Fm-3m Al(110)/I4_1/amd CaAg2O2(100) interface; ML-r2SCAN+rVV10 with HSE06 band edges (remark: this method failed a lab check); φBp: 1.70 eV
rhombohedral Mg3Si5As6 in #146; ML-r2SCAN+rVV10; Pugh ratio (K/G): 1.89
orthorhombic Ca8Ti8Zn3NiSn in #71; ML-r²SCAN; absorptive part ε2 of the complex permittivity for 633 nm light: 16.8
tetragonal CuSe in #129; ML-r2SCAN+rVV10; density ρ: 6.18 g cm⁻³